Approximate values from a learned model for possibly hypothetical materials (not calculations)

crystal & symmetry & case & method & energy of formation [eV] \\
\hline
Mn2Ni5Sn & P4/mmm & neutral Mn vacancy, Mn-rich & ML-r²SCAN & 1.75 \\
rhombohedral AlO3Rh & R3m, no. 160 & V_O (q = 0) center, O-rich & ML-r²SCAN & 4.01 \\
YScB2N4 & R-3m & neutral B vacancy, B-rich & ML-r²SCAN & 6.24 \\
tetragonal Fe6Ga4Rh & I4/mmm, no. 139 & V_Fe (q = 0) center, Fe-rich & ML-r²SCAN & 0.57 \\
monoclinic CoFe2Ni8 & C2/m, no. 12 & V_Ni (q = 0) center, Ni-rich & ML-r²SCAN & 1.61 \\
monoclinic B6Ba3Se6Si & Cc, no. 9 & V_Si (q = 0) center, Si-rich & ML-r2SCAN+rVV10 & 2.32 \\
GaSi2O6 & P321 & neutral O vacancy, O-rich & ML-r²SCAN & 0.81 \\
Ca6MgSc4Sn10Pd12 & Pnma & neutral Sn vacancy, Sn-rich & ML-r²SCAN & 2.30 \\